# Machine-learning estimates for materials that may not exist

Calculations on monoclinic Sc₂Co₂Si₃AgGe [Pm] with ML-r²SCAN yield a largest local spin moment inside an integration sphere of 0.7 Bohr magnetons. Calculations on tetragonal Zn₄RhMn [I422] with ML-r²SCAN yield a largest local spin moment inside an integration sphere of 3.7 Bohr magnetons. Calculations on orthorhombic Fe₂PrSiC [Cmcm] with ML-r²SCAN (remark: 4f moments left out) yield a largest local spin moment inside an integration sphere of 2.1 Bohr magnetons. Calculations on hexagonal Cr₃Zn₂O₈ [P6₃mc] with ML-r²SCAN yield a largest local spin moment inside an integration sphere of 1.8 Bohr magnetons. Calculations on hexagonal Tl₃Eu [P6₃/mmc] with ML-r²SCAN yield a largest local spin moment inside an integration sphere of 7.0 Bohr magnetons. Calculations on orthorhombic CaNiVO₉As₂ [Pnma] with ML-r2SCAN+U yield a largest local spin moment inside an integration sphere of 1.7 Bohr magnetons. Calculations on trigonal Co₅Zn₃Mn₄MgCa₂ [P3̄m1] with ML-r²SCAN yield a largest local spin moment inside an integration sphere of 3.6 Bohr magnetons. Calculations on hexagonal VSe [P6₃/mmc] with ML-r²SCAN yield a largest local spin moment inside an integration sphere of 2.3 Bohr magnetons. With ML-r²SCAN, we obtain for orthorhombic Sn₂RhMo₂ [Immm] a largest local spin moment inside an integration sphere of 0.7 Bohr magnetons. Calculations on orthorhombic Ga₄NiMnSc₂ [Amm2] with ML-r²SCAN yield a largest local spin moment inside an integration sphere of 3.5 Bohr magnetons. With ML-r2SCAN+U, we obtain for monoclinic Li₅Fe₃P₄O₁₆ [P2₁/c] a largest local spin moment inside an integration sphere of 3.8 Bohr magnetons. With ML-r²SCAN, we obtain for Sr8CuPb2N2O18 [P21] a largest local spin moment inside an integration sphere of 0.6 Bohr magnetons.